These notes report only estimates from a machine-learned model of what the named methods would give, not calculations or measurements. Some random noise has been added.

The surrogate hybrid DFT (HSE06) result for the binding energy of the complex (neutral pair from neutral constituents, energy cost of separating the pair) of the Pd–Ru complex (Pd_Sn–Ruᵢ) in rutile tin dioxide is 2.5 eV.
For the tungsten interstitial at the zirconium digermanide/germanium(001) interface (remark: an idealized interface), the surrogate DFT (r2SCAN) segregation energy (energy change on moving the dopant from inside the semiconductor to its most stable interface site) is -4.2 eV.
We report the surrogate hybrid DFT (HSE06) binding energy (positive if they attract) (between neutral defects) for a pair made of a Ta interstitial and a Pt interstitial (Taᵢ–Ptᵢ) in Si-I as 1.1 eV.
Q: What is the surrogate hybrid DFT (HSE06) pair binding energy (energy released on pairing) for neutral defects for the Zrᵢ–Nᵢ complex in zinc blende GeSi (an ordered alloy)? A: about 2.6 eV.
Q: What is the surrogate hybrid DFT (HSE06) association energy (neutral pair from neutral constituents, energy cost of separating the pair) for the Y(Sr)–Zn(i) complex in tetragonal SrTiO3 (No. 140)? A: about 1.1 eV.
In surrogate hybrid DFT (HSE06), the pairing energy for neutral pair from neutral constituents (positive = bound) associated with the Ge_Zn–F_Se center in zinc-blende ZnSe is 1.99 eV.
